Surrogate-model predictions for materials that may not exist (not first-principles results).

According to ML-r2SCAN meta-GGA, a neutral Fr vacancy in FrInSe2 [P-3m1, trigonal] has a ΔM_tot per vacancy of 0.02 μB.